Calculated results with some random noise added

monoclinic HfO2 (P21/c), Ca on Hf's site next to interstitial F
functional: approximate HSE
remark: Ca_Hf–F_i(-1) can rearrange into a lower defect; the host may rearrange around Ca_Hf–F_i(-1); Ca_Hf–F_i can rearrange into a lower defect; the host may rearrange around Ca_Hf(0); F_i can rearrange into a lower defect
complex binding energy (Ca_{Hf} (q = 0) + F_{i} (q = -1) -> (Ca_{Hf}-F_{i}) (q = -1), positive means attraction): 1.93 eV

alpha-alumina (#167), Cu_{i}-N_{O}
functional: approximate HSE
(+1/0) donor level below the conduction band: 4.26 eV

Si (silicon) (#227), Ca_{i} migration, diamond-cubic, q=+2
functional: approximate r²SCAN
ΔE_m for 3D migration: 1.55 eV

monoclinic zirconia (#14), Ta_{Zr}-Si_{Zr}
functional: approximate HSE
remark: some electrons of Si_Zr–Ta_Zr(-2) may be the host's own
(−1/−2) double acceptor level above the valence band: 5.56 eV

α-quartz silica (#154), Al_{Si}-Al_{Si}
functional: approximate HSE
(+1/0) donor level above the valence band: 0.81 eV